orthorhombic Ca3B2N4 [Immm]; ML-r2SCAN shifted to the HSE06 gap; static electronic birefringence: 0.29